Estimates, from a fitted model

Table. ML-estimated C44 [GPa].
cesium potassium chloride CsKCl2 is 5.3
intermetallic Ce0.1Nd0.9 is 19.0
intermetallic Sn0.1Ga0.9 is 22.7
tellurium(VI) fluoride is 5.7
KCl0.33Br0.67 is 5.8
intermetallic PdTaZr is 61
Sm2S0.97P0.03O2 is 72
HoCl2Br5 is 5.1